Values estimated by a neural network for materials that may not exist (not simulated directly):

LaGaO$_3$/BaSnO$_3$ heterostructure, pseudomorphic on LSAT(001); an ML model of a dielectric-dependent hybrid+SOC (remark: this method failed a lab check); hole barrier from LaGaO$_3$ into BaSnO$_3$: 0.5 eV
InGaSb (In fraction 0.1875)/Zn$_{0.125}$Mg$_{0.875}$S$_{0.9375}$Te$_{0.0625}$ heterostructure, pseudomorphic on InAs(001); ML-HSE06+SOC (remark: this method failed a lab check); electron barrier from In$_{0.1875}$Ga$_{0.8125}$Sb into Zn$_{0.125}$Mg$_{0.875}$S$_{0.9375}$Te$_{0.0625}$: 0.3 eV
monolayer SnSe on Pd(110); ML-r2SCAN+rVV10; ideal work of separation (unrelaxed): 3.1 J/m^2
body-centered cubic aluminium, Al$_\text{i}$ diffusion, path: the easiest; ML-r2SCAN on a learned potential's paths; diffusion energy barrier: 0.1 eV
Ag$_4$SnSb$_2$S$_6$ (space group P2); ML-r2SCAN and PBEsol+U; optical permittivity ε$_{opt}$: 11
ZnMoTeO$_6$ (space group P2$_1$2$_1$2), substitutional C on the O site, at the allowed chemical potentials that minimize its formation energy; ML-r2SCAN+rVV10 with HSE06 band edges (remark: further charges may be stable); defect formation energy with E$_F$ halfway between the VBM and CBM: 4.7 eV
calcium gadolinium oxide (Ca$_2$GdO$_3$) (space group P$\bar{6}$2m); ML-r²SCAN (remark: without LO-TO splitting); highest Γ-point phonon frequency: 501 cm^-1
C$_{40}$H$_{26}$Li$_2$O$_8$(100) (space group C2/c), from the bulk band edges; ML-HSE; ionization potential: 5.4 eV
Hf$_2$N$_2$S (space group P6$_3$/mmc), S vacancy; ML-DD-RSH-CAM (remark: further charges may be stable); charge-state transition level (0/+1) referenced to the VBM: 1.6 eV
ZnO(10$\bar{1}$0)/ZnSe(110) heterostructure; ML-r2SCAN+rVV10 with HSE06 band edges; hole barrier from ZnO into ZnSe: -1.3 eV
ScNiSi/Ge(111); ML-r²SCAN; interfacial energy: 0.4 J/m^2
4H SiC(11$\bar{2}$0)/AlGaAs$_2$(100) [zincblende (110)] heterostructure; ML-r2SCAN+rVV10 with HSE06 band edges; hole barrier from SiC into AlGaAs$_2$: -0.8 eV
Si/Si heterostructure, pseudomorphic on GaAs(110); ML-HSE06+SOC (remark: this method failed a lab check); electron barrier from the first layer into the second layer: 0.0 eV
monoclinic tungsten trioxide-structured WO$_3$(001) with a CuZn(110) overlayer; ML-r2SCAN+rVV10 (remark: this method failed a lab check); reversible work per unit area to separate the interface into two free surfaces: 0.7 J/m^2
La5InS8 (space group I-4); ML-r2SCAN+rVV10; directionally averaged lattice thermal conductivity κ$_l$ at 300 K for a monoisotopic composition (Peierls–Boltzmann equation, r2SCAN): 1.2 W/(m K)
TiMgO$_3$/MoTe$_2$ monolayer gate stack; ML-r2SCAN with hybrid band edges (remark: a learned potential made the glass; this method failed a lab check); conduction band discontinuity (TiMgO$_3$ minus MoTe$_2$): 1.3 eV
niobium vanadium oxide (NbVO$_5$) (space group P2$_1$2$_1$2$_1$); ML-r2SCAN+rVV10; K$_0$: 48 GPa
TaAl16Si7N24 (space group C2/m); ML-r²SCAN (remark: without LO-TO splitting); highest Γ-point phonon frequency: 969 cm^-1
Rb3Y2(AsO4)3 (space group C2), (10-1) surface; ML-GGA-PBEsol; surface formation energy: 0.6 J/m^2
Ti$_9$Se$_2$As$_4$ (space group P$\bar{3}$c1), neutral As vacancy, at the As-rich extreme; ML-r²SCAN; energy of formation: 3.8 eV
MgSe(110) [F$\bar{4}$3m] contacted by AuSn(10$\bar{1}$0); ML-r2SCAN+rVV10 with HSE06 band edges (remark: this method failed a lab check); E$_c$ − E$_F$ at the interface: 1.5 eV
Rb4Ir4Pt4Ge3SiSb4 (space group P4mm), (001) surface; ML-r²SCAN; adsorption energy E$_{ads}$ of H at the r2SCAN level: 0.2 eV
a-Ta$_{0.71}$P$_{0.2}$La$_{0.09}$O$_{2.41}$; ML-r2SCAN with HSE06's shift (remark: a learned potential made the glass; this method failed a lab check); predicted Tauc gap energy E$_T$: 4.8 eV
Ti-Pt-Ga compound Ti$_2$Pt$_2$Ga (space group P4/mbm); ML-r²SCAN; plasma frequency: 4.0 eV